Approximate values: calculated results with some random noise added.

Evaluating the metastable (0/−1) acceptor level above the valence band for the F–Nb complex (F_{O}–Nb_{Hf}) in monoclinic HfO2 (P21/c) with approximate DFT (r2SCAN) gives about 5.29 eV.
In the approximate hybrid DFT (HSE06) description of the Si–F complex (Si_{C}–F_{i}) in 4H-SiC (P63mc), the metastable (+3/+2) triple donor level above the valence band is about 0.97 eV.
Approximate hybrid DFT (HSE06) | Y on La's site next to interstitial H in hexagonal La2O3 (P-3m1) | metastable (+1/0) donor level above the valence band | 4.91 eV
Approximate DFT (r2SCAN) predicts the metastable (0/−1) acceptor level above the valence band for the Al–Al complex (Al_{Si}–Al_{Si}) in zircon-type HfSiO4 to be 0.03 eV.
For Sn on Zn's site next to Sn on Zn's site in wurtzite ZnO (P63mc) (remark: Sn_Zn–Sn_Zn(+4) may not be converged), the metastable (+4/+3) transition level above the valence band expected from approximate PBE0 is about 2.0 eV.
Turning to Hf on Al's site next to N on O's site in α-Al2O3 (R-3c) (remark: Hf_Al–N_O(+4) may not be converged), the approximate hybrid DFT (HSE06) metastable (+4/+3) transition level above the valence band amounts to 0.24 eV.
In approximate hybrid DFT (HSE06), the metastable (+1/0) donor level above the valence band associated with F on N's site next to In on Ga's site in wurtzite GaN (P63mc) is about 2.0 eV.
For reference, the approximate DFT (r2SCAN) metastable (0/−1) acceptor level above the valence band for interstitial H in ZrSiO4 (I41/amd) is 2.19 eV.
Question: For the O–O complex (O_{P}–O_{P}) in zinc-blende GaP, what is the metastable (+2/+1) double donor level above the valence band in approximate hybrid DFT (HSE06)? Answer: about 0.37 eV.
Density functional theory with approximate hybrid DFT (HSE06) puts the metastable (−1/−2) double acceptor level above the valence band for Zn on Y's site in cubic Y2O3 (Ia-3) at about 5.58 eV.
The table lists the approximate hybrid DFT (HSE06) metastable (+3/+2) triple donor level above the valence band for Ga on As's site next to Mg on Ga's site in zinc-blende GaAs (F-43m) as about 0.34 eV.
Property: metastable (+5/+4) transition level above the valence band; system: the C–In complex (C_{N}–In_{Ga}) in wurtzite GaN (remark: C_N–In_Ga(+5) may not be converged); approximate DFT (r2SCAN) value: about 0.15 eV.
The value we adopt for the approximate DFT (r2SCAN) metastable (−3/−4) transition level above the valence band of the Mg–vacancy complex (Mg_{Hf}–V_{O}) in ordered Hf0.5Zr0.5O2 (Pc, long-range-ordered alloy) is 4.8 eV.
Approximate DFT (r2SCAN) metastable (−1/−2) double acceptor level above the valence band for Al on Si's site next to interstitial H in beta-Si3N4 (P63/m): about 2.2 eV.
With exchange and correlation described by approximate hybrid DFT (HSE06), the metastable (+1/0) donor level above the valence band for a F atom occupying a N lattice site (F_{N}) in wurtzite GaN (P63mc) is 2.70 eV.
Method: approximate DFT (r2SCAN); property: metastable (+3/+2) triple donor level above the valence band; structure: the B–N complex (B_{Si}–N_{O}) in HfSiO4 (I41/amd); value: 1.67 eV.
At the approximate DFT (r2SCAN) level, the metastable (−1/−2) double acceptor level above the valence band for the La–O complex (La_{Al}–O_{i}) in α-Al2O3 is about 3.41 eV.
For reference, the approximate DFT (r2SCAN) metastable (+1/0) donor level above the valence band for N on O's site next to interstitial Ga in β-Ga2O3 (C2/m) is 2.7 eV.
